Estimated by a model fitted to DFT

1. bulk hexagonal BN, zinc replacing a boron atom next to interstitial hydrogen: surrogate HSE06 binding energy (positive if they attract) (Zn_B(0) + H_i(+1) → Zn_B–H_i(+1)) 1.34 eV
2. bixbyite In2O3 (Ia-3), Be on In's site next to interstitial H: ML-predicted HSE06 binding energy of the neutral pair 2.57 eV
3. orthorhombic Si2N2O, complex of a phosphorus atom occupying a silicon site and a zinc atom occupying a silicon site: ML-estimated HSE06 charge-conserving binding energy for P_Si(+1) + Zn_Si(-2) → P_Si–Zn_Si(-1) 1.84 eV
4. zinc-blende ZnSe, P_Se-Cu_i pair: ML-predicted HSE06 binding energy of the complex formed via P_Se(-1) + Cu_i(+1) → P_Se–Cu_i(0) 0.84 eV